# A fitted model's guesses for known or invented materials (not first-principles results)

an ML model of the study of a defect (r2SCAN, against HSE06's band edges) run on Mg2SrO3 in Immm, No. 71, interstitial Zn atom (Zn_i) (remark: further charges may be stable) finished: defect formation energy (DFE) with E_F at the center of the band gap, under defect-favoring growth conditions = 3.82 eV
ML-r2SCAN+U run on Cd6Cr6P10O37 in P-1, No. 2 finished: electron effective mass m* = 2.33 m0
ML-r2SCAN+rVV10 run on WSi2(110) contact to ML MoS2 finished: unrelaxed work of separation W_sep = 0.95 J/m²
ML-r2SCAN meta-GGA run on CrB-type GaSc, Ga and Sc on each other's sites, charge: 0 finished: formation energy of a pair of neighbouring anti-site defects = 4.03 eV
ML-r2SCAN with HSE06 band edges run on CaCdC2O6 in R-3, No. 148, Li replacing Ca (Li_Ca) (remark: further charges may be stable) finished: acceptor level (0/−) above E_v = 1.50 eV
ML-r2SCAN meta-GGA run on AlSiSe in P-4, No. 81 finished: electronic dielectric permittivity ε_el (r2SCAN meta-GGA) = 7.14
an ML model of a dielectric-dependent hybrid+SOC run on SrHfO3/Sr0.5Pb0.5Zr0.75Sn0.25O3 heterojunction on a (001) Ba0.5Pb0.5HfO3 substrate (remark: this method failed a lab check) finished: valence band step from the second layer to the first layer = -1.10 eV
ML-r2SCAN+D3 run on amorphous SiAsTeSe (atomic ratio Si:As:Te:Se = 13:11:45:31) (remark: a learned potential made the glass) finished: formation energy = -0.05 eV per atom